Machine-learning estimates, not calculations

TiW (110) [bcc (110)]/AuSn₄ (010) interface by ML-estimated r2SCAN+rVV10 -> W_sep 2.9 J/m²
scandium monosilicide (010)/Ba₂HfS₄ (110) interface by ML-estimated r2SCAN+rVV10 (remark: this method failed a lab check: work of separation) -> W_sep 1.1 J/m²
strontium telluride (100)/ε-GaSe (0001) interface by ML-estimated r2SCAN+rVV10 -> W_sep 0.3 J/m²
I41/amd GdVO4(100) on Pmn21 AgCd2GaS4(100) by ML-estimated r2SCAN+rVV10 -> W_sep 0.7 J/m²
YGa₂ (101̄1)/lithium (110) interface by ML-estimated r2SCAN+rVV10 -> W_sep 1.7 J/m²
CuNbO₃ (110)/BeO₂H₂ (001) interface by ML-estimated r2SCAN+rVV10 -> W_sep 1.4 J/m²
Pm-3m CuAu3(100) on Cmcm Pd3Te2(110) by ML-estimated r2SCAN+rVV10 -> W_sep 2.2 J/m²
AlB2-type yttrium disilicide (112̄0)/Sr₄As₂O (110) interface by ML-estimated r2SCAN+rVV10 (remark: this method failed a lab check: work of separation) -> W_sep 0.6 J/m²
R-3c Ni3C(11-23) on P4/mmm FeNi(101) by ML-estimated r2SCAN+rVV10 -> W_sep 4.3 J/m²
YMg (100)/neodymium oxybromide (001) interface by ML-estimated r2SCAN+rVV10 (remark: this method failed a lab check: work of separation) -> W_sep 0.6 J/m²
aluminum diboride (0001)/rubidium tetrafluoroaluminate (100) interface by ML-estimated r2SCAN+rVV10 (remark: this method failed a lab check: work of separation) -> W_sep 0.5 J/m²
TmIn₃ (100)/scandium disilicate (110) interface by ML-estimated r2SCAN+rVV10 (remark: this method failed a lab check: work of separation) -> W_sep 1.1 J/m²
nickel (111)/calcium iodide (0001) interface by ML-estimated r2SCAN+rVV10 (remark: this method failed a lab check: work of separation) -> W_sep 0.4 J/m²
Pnma CoB(210) on I4/mmm Ca2ZnN2(001) by ML-estimated r2SCAN+rVV10 (remark: this method failed a lab check: work of separation) -> W_sep 1.3 J/m²
Fm-3m Co(110) on P63/m Nb3S4(11-20) by ML-estimated r2SCAN+rVV10 -> W_sep 1.9 J/m²
F-43m ZnSe(110) on I-43d Bi4Si3O12(110) by ML-estimated r2SCAN+rVV10 -> W_sep 0.4 J/m²
LiPd (101̄0)/lead chlorofluoride (001) interface by ML-estimated r2SCAN+rVV10 (remark: this method failed a lab check: work of separation) -> W_sep 0.9 J/m²
Fm-3m Au(111) on P63/mmc Tl(0001) by ML-estimated r2SCAN+rVV10 -> W_sep 1.5 J/m²
P21/c Pb2O3(10-1) on P213 ZrOS(110) by ML-estimated r2SCAN+rVV10 -> W_sep 1.3 J/m²
Cmcm TaB(111) on Pnma YFeO3(001) by ML-estimated r2SCAN+rVV10 (remark: this method failed a lab check: work of separation) -> W_sep 2.9 J/m²
AuZn (100)/LaPb₃ (100) interface by ML-estimated r2SCAN+rVV10 -> W_sep 2 J/m²
Im-3m Na(100) on Pm-3m ScAl3(100) by ML-estimated r2SCAN+rVV10 -> W_sep 1 J/m²
scandium (0001)/lithium oxide (110) interface by ML-estimated r2SCAN+rVV10 (remark: this method failed a lab check: a work of adhesion's change between two substrates) -> W_sep 1.6 J/m²
barium hexafluoronickelate(IV) (101̄0)/germanium monosulfide (100) interface by ML-estimated r2SCAN+rVV10 -> W_sep 0.5 J/m²